Estimated by a model fitted to DFT

When ErAuSn(110) (F-43m) on a BeF2(10-11) (P3121) substrate is calculated with surrogate r2SCAN+rVV10, the interface separation energy is 1.15 J/m2.
We ran surrogate r2SCAN+rVV10 on YSi2(103) (I41/amd) on a Ca3Ti2O7(100) (Cmc21) substrate (remark: this method failed a lab check: work of separation) and found that its interface separation energy is 0.87 J/m2.
When P63/mcm Y5Ge3(0001) on P-3m1 PdTe2(0001) is calculated with surrogate r2SCAN+rVV10, the interface separation energy is 2.6 J/m2.
We ran surrogate r2SCAN+rVV10 on LiPd(10-10) (P-6m2) on a Nb2B3(111) (Cmcm) substrate and found that its interface separation energy is 3.4 J/m2.
When YRh2(110) (Fd-3m) on a Ta2O5(100) (C2/c) substrate is calculated with surrogate r2SCAN+rVV10 (remark: this method failed a lab check: work of separation), the interface separation energy is 2.07 J/m2.
When Ti3AlC(100) (Pm-3m) on a Sr(10-11) (P63/mmc) substrate is calculated with surrogate r2SCAN+rVV10, the interface separation energy is 1.5 J/m2.
We ran surrogate r2SCAN+rVV10 on C2/c Lu2SiO5(10-1) on F-43m ScNiBi(110) and found that its interface separation energy is 1.03 J/m2.
We ran surrogate r2SCAN+rVV10 on I4/mmm WSi2(110) on P4/nmm LaOF(101) (remark: this method failed a lab check: work of separation) and found that its interface separation energy is 1.16 J/m2.
We ran surrogate r2SCAN+rVV10 on a Cr(110) coating on scheelite-structured BaWO4(001) (remark: this method failed a lab check: a work of adhesion's change between two substrates) and found that its work of interfacial separation per unit area is 1.4 J/m2.
When I4/mcm CuAl2(101) on Fm-3m CaO(100) is calculated with surrogate r2SCAN+rVV10 (remark: this method failed a lab check: work of separation), the interface separation energy is 0.95 J/m2.
When P63/mmc PtSn(10-10) on P4/mmm BaNb4O6(100) is calculated with surrogate r2SCAN+rVV10, the interface separation energy is 2.19 J/m2.
We ran surrogate r2SCAN+rVV10 on Im-3m Fe(110) on I41/amd CaCrO4(110) (remark: this method failed a lab check: work of separation) and found that its interface separation energy is 1.67 J/m2.